Surrogate-model predictions

compound & functional & remark & result \\
\hline
rhodium (001) on a calcium oxide (001) substrate & surrogate r2SCAN+rVV10 & this method failed a lab check: a work of adhesion's change between two substrates & interfacial cleavage energy 1.2 J m-2 \\
rhombohedral MgAl₂Se₄ (0001) covered by hexagonal potassium phosphide (101̄0) & surrogate r2SCAN+rVV10 & - & work of separation (WoS) 0.3 J m-2 \\
tetragonal Mn₂Au (110) covered by hexagonal chromium aluminum carbide (0001) & surrogate r2SCAN+rVV10 & - & work of separation (WoS) 4.4 J m-2 \\
anticotunnite cesium sulfide (100) covered by orthorhombic strontium carbonate (101) & surrogate r2SCAN+rVV10 & - & work of separation (WoS) 0.5 J m-2 \\
3C-Ag (111) covered by A15 Nb₃Au (110) & surrogate r2SCAN+rVV10 & - & work of separation (WoS) 3 J m-2 \\
indium monoselenide (0001) [P6̄m2] covered by cubic TmAu (110) & surrogate r2SCAN+rVV10 & this method failed a lab check: work of separation & work of separation (WoS) 1.1 J m-2 \\
calcium (001) on a β-silicon nitride-type silicon nitride (101̄0) substrate & surrogate r2SCAN+rVV10 & this method failed its lab check & interfacial cleavage energy 2 J m-2 \\
rhombohedral sodium nitrate (101̄1) covered by tantalum nitride (101̄1) [P6̄2m] & surrogate r2SCAN+rVV10 & this method failed a lab check: work of separation & work of separation (WoS) 1.1 J m-2 \\
hexagonal hafnium diboride (101̄1) covered by hexagonal Y₅Ge₃ (101̄0) & surrogate r2SCAN+rVV10 & - & work of separation (WoS) 3.2 J m-2 \\
hexagonal copper scandium oxide (101̄0) covered by cubic boron phosphide (111)B & surrogate r2SCAN+rVV10 & - & work of separation (WoS) 1.1 J m-2 \\
Pm-3m YPt3(111) on Fm-3m KI(100) & surrogate r2SCAN+rVV10 & this method failed a lab check: work of separation & work of separation (WoS) 0.7 J m-2 \\
P63/mmc Ti2GaN(10-11) on P4/mmm FePt(101) & surrogate r2SCAN+rVV10 & - & work of separation (WoS) 3.3 J m-2 \\
orthorhombic zinc chloride (010) covered by cubic indium antimonide (110) & surrogate r2SCAN+rVV10 & - & work of separation (WoS) 0.5 J m-2 \\
orthorhombic ScAlN₂ (110) [wurtzite (10-10)] covered by hexagonal LaGa₂ (101̄1) & surrogate r2SCAN+rVV10 & this method failed a lab check: work of separation & work of separation (WoS) 1.5 J m-2 \\
hexagonal zinc oxide (112̄0) covered by trigonal MgAl₂C₂ (0001) & surrogate r2SCAN+rVV10 & - & work of separation (WoS) 1.9 J m-2 \\
β-TeO₃ (0001) covered by trigonal tantalum hemicarbide (0001) & surrogate r2SCAN+rVV10 & this method failed a lab check: work of separation & work of separation (WoS) 7.6 J m-2 \\
rhombohedral NaRhO₂ (0001) covered by hexagonal tantalum diboride (101̄1) & surrogate r2SCAN+rVV10 & this method failed a lab check: work of separation & work of separation (WoS) 0.9 J m-2 \\
monoclinic hexaindium heptasulfide (001) covered by grossite calcium dialuminate (100) & surrogate r2SCAN+rVV10 & - & work of separation (WoS) 0.6 J m-2 \\
hexagonal Pm (0001) covered by L12-ordered CuAu₃ (110) & surrogate r2SCAN+rVV10 & - & work of separation (WoS) 3.3 J m-2 \\
tetragonal InGaAs₂ (001) [zincblende (100)] covered by tetragonal SrTiN₂ (001) & surrogate r2SCAN+rVV10 & - & work of separation (WoS) 1 J m-2 \\
monoclinic zirconium tritelluride (001) covered by FeSi-type PdGa (110) & surrogate r2SCAN+rVV10 & - & work of separation (WoS) 1.1 J m-2 \\
orthorhombic scandium monosilicide (010) covered by B2 thorium monotelluride (111) & surrogate r2SCAN+rVV10 & - & work of separation (WoS) 1.6 J m-2 \\
Fm-3m Pd(100) on Fm-3m CaO(100) & surrogate r2SCAN+rVV10 & this method failed a lab check: work of separation & work of separation (WoS) 1.2 J m-2 \\
I4/m Nb4N5(001) on P4132 Nb3Al2C(100) & surrogate r2SCAN+rVV10 & - & work of separation (WoS) 3.5 J m-2 \\